Estimated by a model fitted to DFT

surrogate r2SCAN+rVV10 predicts that P42/mnm ZnSb2O6(100) on I4/mmm Ca4Sb2O(001) has a work of separation of 1.3 J/m².

surrogate r2SCAN+rVV10 predicts that a film of Nb(110) on ThGe(100) has a work of separation of 2.99 J/m².

surrogate r2SCAN+rVV10 predicts that a film of CuTe(001) on BaI₂(001) (remark: this method failed a lab check: work of separation) has a work of separation of 0.21 J/m².

surrogate r2SCAN+rVV10 predicts that a film of LiGa(110) on Nb₃Te₄(101̄0) has a work of separation of 1.15 J/m².

surrogate r2SCAN+rVV10 predicts that a film of Pd₇Se₄(100) on ScB₂(112̄0) has a work of separation of 3.74 J/m².

surrogate r2SCAN+rVV10 gives a film of VB(010) on YPd₃(100) a work of separation of 5.33 J/m².

surrogate r2SCAN+rVV10 predicts that a film of SrNbO₃(010) on PdGa(100) has a work of separation of 1.94 J/m².

surrogate r2SCAN+rVV10 predicts that a film of Yb(100) on Co₂AlSi₂(011̄1) has a work of separation of 2.42 J/m².

surrogate r2SCAN+rVV10 gives a film of Cd(101̄0) on BeO(101̄0) (remark: this method failed a lab check: work of separation) a work of separation of 0.53 J/m².

surrogate r2SCAN+rVV10 predicts that Pm-3m HoTl(110) on Fm-3m LaMg3(110) has a work of separation of 1.94 J/m².